# Estimates from a network trained on simulations for possibly hypothetical materials (not first-principles results)

According to ML-r²SCAN+rVV10, Be2 Ca3 Se8 Sr3 (No. 25) has a m$_{h}$* of 0.8 m₀.

According to ML-r²SCAN+rVV10, a dilute Sn solute in As (Cmce) has an enthalpy of dissolution of the solute from its elemental form of 0.3 eV.

At the ML-DFT-r2SCAN level, PdHg (Pm-3m) shows a shear modulus of elasticity of 28 GPa.

At the ML-DFT-r2SCAN level, crystalline MoFeN$_{2}$/ZrO$_{2}$ (remark: a learned potential made the glass) shows a work of separation W$_{sep}$ without relaxation of 2.1 J/m².

According to an ML model of the study of a defect (r²SCAN, against HSE06's band edges), the hydrogen interstitial (H$_{i}$) in calcium pyrotantalate (No. 63) (remark: further charges may be stable) has a defect formation energy at mid-gap under the most favorable growth conditions of 0.0 eV.

At the ML-DFT-r2SCAN level, a-Ta$_{73}$Al$_{19}$Co$_{8}$ (remark: a learned potential made the glass) shows a density (d) of 13.9 g/cm³.

According to ML-r²SCAN+rVV10 with HSE06 band edges, the Yb$_{3}$Si$_{5}$(10$\bar{1}$0)/KNO$_{3}$(11$\bar{2}$0) interface (remark: this method failed a lab check) has a Schottky barrier height for electrons of 0.8 eV.

According to ML-DFT-r2SCAN, the (0001) surface of La8V3Rh7 (P-6) has a WF of 2.6 eV.

According to ML-DFT-r2SCAN, amorphous As18Si19Se63 (remark: a learned potential made the glass) has a DC dielectric constant of 7.3.

At the ML-r²SCAN+rVV10 level, Ag3 Ba1 Ga1 Se4(111) surface (No. 12) (from the bulk band edges) shows an ionization potential of 4.7 eV.

At the ML-HSE06 + SOC level, the In$_{0.125}$Al$_{0.5625}$Ga$_{0.3125}$N/Mg$_{x}$Zn$_{1-x}$O (x = 0.375) heterojunction, strained to ZnO (0001) (remark: this method failed a lab check) shows a conduction band lineup (Mg$_{0.375}$Zn$_{0.625}$O measured from In$_{0.125}$Al$_{0.5625}$Ga$_{0.3125}$N) of -0.1 eV.

According to ML-DFT-r2SCAN, a neutral missing copper atom (v$_{Cu}$) in Cu1 Nd1 O8 W2 (No. 2) (copper chemical potential at its upper limit) has an energy of formation of 0.1 eV.